Surrogate-model predictions

Q: What does surrogate r2SCAN+rVV10 give for Ibam V6Si5(010) on I-42d SiO2(110) (remark: this method failed a lab check: work of separation)?
A: The ideal work of separation (W_sep) is 1.83 J m⁻².

Task: estimate the surrogate r2SCAN+rVV10 result for a MgAu (100) [Pm-3m]/Sn (110) [I41/amd] junction.
Answer: ideal work of separation (W_sep) 1.6 J m⁻²

Q: What does surrogate r2SCAN+rVV10 give for a W (110) [Im-3m]/CdUO4 (010) [Cmmm] junction (remark: this method failed a lab check: work of separation)?
A: The ideal work of separation (W_sep) is 2.1 J m⁻².

Task: estimate the surrogate r2SCAN+rVV10 result for an Ag (100) [Fm-3m]/Ba2ZnBi2 (010) [Ibam] junction (remark: this method failed a lab check: work of separation).
Answer: ideal work of separation (W_sep) 1.02 J m⁻²